{"formula": "O3Sb4Ti7Y", "sg": "P6_3mc, hexagonal", "xc": "ML-r2SCAN", "L* value": 75}
{"formula": "Li6Pt5", "sg": "C2/m", "xc": "ML-r2SCAN", "L* value": 79}
{"formula": "Ba7Ga21Ge12Li3Mn5Ni12", "sg": "P4mm, tetragonal", "xc": "ML-r2SCAN", "L* value": 77}
{"formula": "Ba3Ge4In2", "sg": "C2/m, monoclinic", "xc": "ML-r2SCAN", "L* value": 74}
{"formula": "AlSn3", "sg": "Immm, orthorhombic", "xc": "ML-r2SCAN", "L* value": 92}
{"formula": "Al5Ga4Zn", "sg": "Pmmm, orthorhombic", "xc": "ML-r2SCAN", "L* value": 96}
{"formula": "Pd2AgTe", "sg": "Cmcm", "xc": "ML-r2SCAN", "L* value": 77}
{"formula": "Al4InLa20Zn7", "sg": "P1, triclinic", "xc": "ML-r2SCAN", "L* value": 84}
{"formula": "Sr2Ni3ZnGa4", "sg": "P-4m2", "xc": "ML-r2SCAN", "L* value": 83}
{"formula": "Ge2Mo2N5", "sg": "P6_3/mmc, hexagonal", "xc": "ML-r2SCAN", "L* value": 63}
{"formula": "Hf2MgRu3", "sg": "P4/mmm, tetragonal", "xc": "ML-r2SCAN", "L* value": 74}
{"formula": "NbSe4Zr", "sg": "P2/m, monoclinic", "xc": "ML-r²SCAN+rVV10", "L* value": 65}